* Zn₂TaP₃ in Cmc2₁, (010) surface plane: ML-r²SCAN+rVV10 ionisation energy 5.40 eV
* a-Pb₀.₅₅Zn₀.₄₅O: ML-r²SCAN+rVV10 (remark: a learned potential made the glass) Young's modulus E 39.9 GPa
* Bi₄Te in P3̄m1: ML-DFT (r2SCAN) (remark: without LO-TO splitting) highest Γ-point phonon frequency 127 cm-1
* Cs₃K₂Na₃Li₂Te₅ in P1: ML-r²SCAN+rVV10 bulk modulus B0 16.9 GPa
* a-Sb₆Se₄₁Si₁₀Te₄₃: ML-r²SCAN+D3 (remark: a learned potential made the glass) energy of formation -0.07 eV atom⁻¹
* CuCdO₂ in I4̄2d: ML-DFT (r2SCAN) E_f -0.88 eV atom⁻¹
* interface of PbTiO₃ with LaScO₃ grown on SrTiO₃(001): an ML model of a dielectric-dependent hybrid + SOC (remark: this method failed a lab check) valence band offset of PbTiO₃ with respect to LaScO₃ 1.06 eV
* Cu₂₄Te₃₂Ru₃RhW₄ in P31m: ML-DFT (r2SCAN) (remark: without LO-TO splitting) highest Γ-point phonon frequency 258 cm-1
* W6PoSe6S5 in P31m: ML-DFT (r2SCAN) G 30.1 GPa
* C₂₁H₂₁ClO in P1: ML-r²SCAN+rVV10 effective mass of electrons 7.2 m_e
* Ga₃Co₂Si₂GePt₁₉ in R3m: ML-DFT (r2SCAN) bulk modulus B0 230 GPa
* PbMg₂O₄ in Pnma: ML-DFT (r2SCAN) G 60 GPa
* SrAlNd₃O₇ in Cmme, (100) surface plane, from the bulk band edges: ML-DFT (r2SCAN) (remark: 4f levels left out) ionisation energy 3.96 eV
* NaTl₄In₅S₁₀ in R3̄m: ML-hybrid DFT (HSE06) estimated E_gap 1.09 eV
* Gd₂Te₄O₁₅ in P1̄, V_Te (q = 0), μ_Te at the Te-rich limit: ML-DFT (r2SCAN) defect formation enthalpy ΔHf 9.43 eV
* C2/m CuAl (101̄) on P6₃mc CdSe (101̄0): ML-r²SCAN+rVV10 (remark: this method failed a lab check) work of separation per unit area 1.08 J/m2
* Fm3̄m Cu (100) on R3̄ Y₆WO₁₂ (011̄2): ML-r²SCAN+rVV10 (remark: this method failed a lab check) work of separation per unit area 1.07 J/m2
* Cu3In3Se2S4 in P-4m2, temperature: 300: ML-DFT (r2SCAN) isotopically pure average lattice thermal conductivity at 300 K (r2SCAN, BTE) 6.4 W/(m K)
* MgZnSe₂ in Pmn2₁, Cr_Zn: ML-DD-RSH-CAM (remark: further charges may be stable) (0/-) CTL above the VBM 2.81 eV
* Pnma Sr3SiO(010) on Fm-3m LiH(100): ML-r²SCAN+rVV10 (remark: this method failed a lab check) work of separation per unit area 0.65 J/m2
* Pd3P on InP(001): ML-DFT (r2SCAN) interfacial energy γ 0.51 J/m2
* PtSi contact on GaN (0001): ML-r²SCAN with HSE06 band edges (remark: this method failed a lab check) electron Schottky barrier 1.06 eV
* Ag₂ZnI₄ (silver tetraiodozincate) in Pmn2₁: ML-r²SCAN+rVV10 estimated E_gap 2.42 eV
* WSe₂ (tungsten diselenide) in P6₃/mmc, Cdᵢ: an ML model of the study of a defect (r²SCAN+rVV10, against HSE06's band edges) (remark: further charges may be stable) E_form (mid-gap Fermi level, growth conditions favoring the defect) 3.35 eV
* TiH₂ contact on diamond (110): ML-r²SCAN with HSE06 band edges (remark: this method failed a lab check) electron Schottky barrier 4.29 eV
* Cs₃SmSb₂ in P4̄3m: ML-DFT (r2SCAN) effective mass of electrons 0.79 m_e
* wurtzite-derived Zn₃WN₄, Fe_Zn: ML-hybrid DFT (HSE06) (remark: further charges may be stable) (0/-) CTL above the VBM 3.34 eV
* largely disordered BeHf–a-ZrO₂ interface: ML-DFT (r2SCAN) (remark: a learned potential made the glass) unrelaxed work of separation 4.60 J/m2
* U₃Co₄Ga₇ in I4/mmm, (116) surface plane: ML-RPBE ΔE_HCOO* (RPBE) -2.36 eV
* a-As₂₁Ge₁₂Lu₄₆Se₂₁: ML-r²SCAN+rVV10 (remark: a learned potential made the glass) formation energy E_f -1.30 eV atom⁻¹
* a-Ge₁₄S₁₆Se₇₀: ML-r²SCAN+D3 (remark: a learned potential made the glass) energy of formation -0.03 eV atom⁻¹
* Cu₂GeO₄ in Fd3̄m, (100) surface plane: ML-RPBE oxygen adsorption energy calculated with the RPBE functional 2.80 eV